Surrogate-model predictions

silicon, Cl atom occupying a Si site next to In replacing a Si atom; ML-predicted HSE06; Fermi-level-dependent binding energy at mid-gap: 1.96 eV
HfZrO4 (Pc), one Sc atom in place of a host Zr atom and a single Zr vacancy side by side, an ordered alloy; ML-HSE06; association energy for Sc_Zr(0) + v_Zr(0) → Sc_Zr–v_Zr(0): 0.74 eV
α-GaN, P_N-Zr_Ga complex; ML-HSE06; binding energy of the pair in charge state +1: -0.21 eV
4H-SiC, B in place of one C atom paired with La in place of one C atom; surrogate HSE06; association energy for B_C(-1) + La_C(0) → B_C–La_C(-1): 0.61 eV
monoclinic HfO2, Y_Hf substitutional defect next to In on the Hf sublattice; ML-HSE06; complex binding energy, In_Hf(0) + Y_Hf(0) → In_Hf–Y_Hf(0): 1.06 eV
theta-aluminium oxide, complex formed by Be replacing Al and vanadium at an interstitial site; ML-predicted hybrid DFT (HSE06); binding energy E_b for Be_{Al}′ + vanadium_{i}^{••} ⇌ (Be_{Al}-vanadium_{i})^{•} (isolated defects minus complex): 1.93 eV
monoclinic ZrO2, Be interstitial directly beside a single W atom replacing Zr; ML-HSE06; pair binding energy for a Fermi level at mid-gap: -0.43 eV
zinc-blende GaAs, O_As substitution paired with an extra, interstitial Cu atom; ML-predicted HSE06; reaction energy gain for O_As(+1) + Cu_i(+1) → O_As–Cu_i(+2): -0.02 eV
hafnon, HfSiO4, complex of gallium replacing a hafnium atom and a titanium atom occupying a hafnium site; estimated HSE06; pair binding energy for a Fermi level at the conduction band's bottom: -1.59 eV
bixbyite In2O3 (Ia-3), Hf on In's site next to Nb on In's site; estimated HSE06; binding energy evaluated at the conduction band's bottom: -0.57 eV
rock-salt MgO, first-neighbour pair formed by Li on the Mg sublattice and a single In atom replacing Mg; estimated HSE06; binding energy at E_F = mid-gap: 0.46 eV
rutile SnO2 (P42/mnm), O on Sn's site next to interstitial Co; surrogate HSE06; binding energy of the neutral pair: 3.37 eV
cubic BN, Ga on B's site next to interstitial H; estimated HSE06; binding energy (attraction positive) for Ga_B(0) + H_i(+1) → Ga_B–H_i(+1): 0.45 eV
β-Ga2O3, Cu_i defect paired with a vacant Ga site at nearest-neighbour distance; estimated HSE06; fixed-charge binding energy for v_Ga(-1) + Cu_i(+1) → v_Ga–Cu_i(0): 3.69 eV
α-quartz SiO2 (P3221), complex of a single F interstitial and Cu at an interstitial site at nearest-neighbour separation; ML-predicted HSE06; binding energy (positive if they attract) (Cu_i(+1) + F_i(0) → Cu_i–F_i(+1)): 1.93 eV
CuAu-I ordered InGaAs2 (P-4m2), first-neighbour pair formed by one Li atom in an interstitial position and one N atom in an interstitial position, an ordered alloy; surrogate HSE06; reaction energy gain for Li_i(+1) + N_i(-1) → Li_i–N_i(0): 0.85 eV
molybdenite (MoS2) (P63/mmc), single H interstitial and the Si_Mo substitutional defect side by side; surrogate HSE06; binding energy (positive if they attract) (Si_Mo(-2) + H_i(+1) → Si_Mo–H_i(-1)): 1.93 eV
wurtzite AlN (P63mc), first-neighbour pair formed by an interstitial Na atom and one Si atom in place of a host N atom; estimated HSE06; binding energy (attraction positive) for Si_N(-1) + Na_i(+1) → Si_N–Na_i(0): 0.98 eV
InGaZnO4 (P2/m), La substituting for In and the In monovacancy side by side, an ordered alloy; ML-estimated HSE06; binding energy (positive if they attract) (Fermi level at the valence band's top): 1.19 eV
rhombohedral LaAlO3 (R-3c), nearest-neighbor pair of a V_O vacancy and Ti replacing an Al atom; ML-HSE06; complex binding energy with E_F at the valence band's top: -0.25 eV
wurtzite ZnO (P63mc), Ga_Zn-Si_O complex; ML-predicted HSE06; binding energy (positive if they attract) (Ga_Zn(+1) + Si_O(+2) → Ga_Zn–Si_O(+3)): -0.87 eV
fluorite CeO2, complex of Re occupying one Ce site and interstitial Li at nearest-neighbour separation; ML-estimated HSE06; stabilization energy of the pair in Re_Ce(+2) + Li_i(+1) → Re_Ce–Li_i(+3): 0.15 eV
rutile GeO2, nearest-neighbor pair of Li replacing a Ge atom and an In_Ge substitution; surrogate HSE06; association energy for In_Ge(-1) + Li_Ge(0) → In_Ge–Li_Ge(-1): 0.57 eV
Si2N2O (Cmc21), Fe_Si-In_Si complex; surrogate HSE06; binding energy (positive if they attract) (between neutral defects): 0.55 eV